Estimated by a model fitted to DFT

formula & method & remark & ideal work of separation [J m⁻²] \\
\hline
TiSe(10$\bar{1}$0) on top of KBr(100) & estimated r2SCAN+rVV10 & this method failed a lab check: work of separation & 0.19 \\
NiSi$_{2}$(110) on top of AgScO$_{2}$(11$\bar{2}$0) & estimated r2SCAN+rVV10 & this method failed a lab check: work of separation & 1.15 \\
LaSn$_{3}$(100) on top of RuSb$_{2}$(101) & estimated r2SCAN+rVV10 & this method failed a lab check: work of separation & 1.85 \\
Ni(001) deposited on NiGe(210) & estimated r2SCAN+rVV10 & this method has passed no lab check, and failed one on pairs that react & 3.32 \\
Co$_{2}$MnGa(100) on top of Co$_{2}$FeGa(100) & estimated r2SCAN+rVV10 & - & 5.69 \\
VTc(110) on top of Cu$_{2}$CdSnTe$_{4}$(001) & estimated r2SCAN+rVV10 & this method failed a lab check: work of separation & 2.16 \\
InTe(111) on top of Cu(110) & estimated r2SCAN+rVV10 & - & 1.66 \\
Pd(111) deposited on TaN-terminated ε-TaN-structured TaN(0001) & estimated r2SCAN+rVV10 & this method has passed no lab check, and failed one on pairs that react & 2.49 \\